The numbers that follow are not calculations or measurements: all are machine-learned estimates of what the specified method would give. Some random noise has been added.

With the ML-estimated DFT (r2SCAN) functional, the bulk-to-interface segregation energy for substitutional nitrogen at the MnSi/Ge (001) interface (remark: an idealized interface) works out to -2.3 eV.
The entry for substitutional sulfur on the Si site at the Si (001) face beneath a layer of a-Hf0.5Zr0.5O1.45N0.36 (remark: an idealized interface; a learned potential made the glass) records the ML-estimated DFT (r2SCAN) bulk-to-interface transfer energy (dopant energy at the best interface site minus that in the semiconductor) as about -1.88 eV.
The ML-estimated DFT (r2SCAN) result for the best-site segregation energy (interface minus semiconductor interior) of HfRh3 (relaxed from COD 1537856) on Si (111) with one platinum atom in an interstitial position at the interface (remark: an idealized interface) is -2.8 eV.
The entry for the oxygen interstitial at the interface between Au (fcc) and Ge (111) (remark: an idealized interface) records the ML-estimated DFT (r2SCAN) dopant segregation energy as -0.6 eV.
When the ruthenium interstitial placed at the WGe2-on-Si (111) interface (remark: an idealized interface) is treated with ML-estimated DFT (r2SCAN), the energy of segregation (dopant at the optimal interface site minus dopant in the semiconductor) is -1.86 eV.
The dopant segregation energy (best interface site relative to the semiconductor interior, negative if the interface is preferred) obtained with ML-estimated DFT (r2SCAN) for the Rh2Si/Si (111) heterointerface hosting the Al_Si substitutional defect (remark: an idealized interface) is -1.62 eV.
The ML-estimated DFT (r2SCAN) value of the dopant segregation energy (best interface site relative to the semiconductor interior, negative if the interface is preferred) for an interface between Zr5Pb3 (relaxed from COD 1522609) and Si (001) containing one arsenic atom in place of a host Si atom (remark: an idealized interface) is -1.37 eV.
If ML-estimated DFT (r2SCAN) is used for the carbon interstitial where BaGe6 meets Si (110) (remark: an idealized interface), the resulting segregation energy (minimum dopant energy over interface sites minus its energy within the semiconductor) is -0.8 eV.
The value we adopt for the ML-estimated DFT (r2SCAN) interface segregation energy (referenced to the dopant inside the semiconductor, negative if the best interface site attracts it) of the Zr_i defect at the interface of Si (110) with an overlayer of ScGe (remark: an idealized interface) is -1.93 eV.
The entry for antimony on the Ge sublattice at the buried interface of V3Si (A15)-covered Ge (110) (remark: an idealized interface) records the ML-estimated DFT (r2SCAN) interfacial segregation energy (energy at the preferred interface site, taking the semiconductor interior as zero) as -1.3 eV.
For the solute segregation energy (energy with the dopant at its preferred interface site less that with it in the semiconductor) of an interstitial platinum atom at the interface of Si (111) with an overlayer of Hf5Ge3 (remark: an idealized interface), ML-estimated DFT (r2SCAN) yields -3.2 eV.
Our ML-estimated DFT (r2SCAN) estimate of the best-site segregation energy for hafnium at an interstitial site sitting between the Re film and the SiGe (110) surface (remark: an idealized interface) is -2.99 eV.
Using ML-estimated DFT (r2SCAN), we find that the dopant segregation energy (best interface site relative to the semiconductor interior, negative if the interface is preferred) for magnesium substituting for Si at the a-Sc0.9Al0.1O1.5/Si (001) interface (remark: an idealized interface; a learned potential made the glass) is about -1.5 eV.
Estimated segregation energy (best interface site versus semiconductor bulk, negative values favour pile-up) for a single indium atom replacing Si at the junction of PtSn and Si (110) (remark: an idealized interface) (ML-estimated DFT (r2SCAN)): -1.85 eV.
